However they are worded, all statements below give machine-learned estimates of the named method's results, not calculations or measurements. Some random noise has been added.

The ML-estimated HSE06 value of the binding energy (neutral pair relative to its separate neutral parts, positive if bound) for one W atom in an interstitial position in the first coordination shell of the Cr interstitial in SiGe is 1.28 eV.
System: the first-neighbour pair formed by Au substituting for Si and substitutional Sr on the Si site in Si; functional: ML-estimated HSE06; pair binding energy (neutral charge states, negative if unbound): 1.70 eV.
For the complex formed when the Ni_i defect joins a vacancy with three Zn on neighbouring lattice sites in silicon, the interstitial binding energy (relative to the existing neutral cluster and a distant neutral interstitial, positive if bound) at the ML-estimated HSE06 level of theory is about 1.56 eV.
The predicted overall cluster binding energy (all species neutral, positive when more stable than the fully separated parts) for a dopant-vacancy complex of composition AsBeV in Ge (Fd-3m), using ML-estimated HSE06, is about 2.5 eV.
Method: ML-estimated HSE06; property: overall cluster binding energy (all species neutral, positive when more stable than the fully separated parts); structure: the dopant-decorated vacancy Mg2Te2V in germanium; value: about 6.79 eV.
The ML-estimated HSE06 neutral-pair binding energy for the Be_Ge substitutional defect and a substitutional Bi atom side by side in germanium is 1.55 eV.
For the defect formed when a vacant lattice site captures interstitial Zr in Ge (Fd-3m), the complex binding energy (sum of the two neutral formation energies minus that of the neutral pair) at the ML-estimated HSE06 level of theory is 2.69 eV.
ML-estimated HSE06 | interstitial B bound to the vacancy-centred Bi3V cluster in Ge | incremental binding energy (separate cluster and interstitial minus the combined complex, all neutral) | 2.6 eV
The predicted total vacancy-dopant binding energy for a single GaTeV defect in Si (remark: all defects neutral), using ML-estimated HSE06, is 4.4 eV.
Using ML-estimated HSE06, we find that the pair binding strength (energy by which the neutral pair lies below its separate neutral constituents) for the 1NN complex of substitutional Nb on the Ge site with Sb on the Si sublattice in SiGe (F-43m) is 1.5 eV.
In this work, the total cluster binding energy for the dopant-decorated vacancy Be2CV in Ge (remark: all defects neutral) at the ML-estimated HSE06 level is 1.4 eV.
We consider a vacancy on the Ge sublattice in the first coordination shell of vanadium on the Si sublattice in SiGe, ordered as zinc blende (the real alloy is random), for which the ML-estimated HSE06 defect binding energy (pair and separate parts all uncharged, positive means bound) is 2.7 eV.
Within the ML-estimated HSE06 approximation, the trap binding energy (last interstitial only, all species neutral, positive if trapped) for the O interstitial trapped by the vacancy-centred B2V cluster in silicon takes the value 2.6 eV.
Evaluating the pair binding energy (neutral charge states, negative if unbound) for an interstitial Pt atom immediately neighbouring Li on the Ge sublattice in SiGe (F-43m) with ML-estimated HSE06 gives 4.17 eV.
The value we adopt for the ML-estimated HSE06 complex binding energy (sum of the two neutral formation energies minus that of the neutral pair) of a single Hf atom replacing Ge with a vacancy left by a missing Ge atom as its nearest neighbour in SiGe, ordered as zinc blende (the real alloy is random) is 2.7 eV.
Result for SiGe, ordered as zinc blende (the real alloy is random) containing O occupying one Si site and interstitial B as nearest neighbours (remark: all defects neutral), ML-estimated HSE06 level, defect-pair binding energy: 4.04 eV.
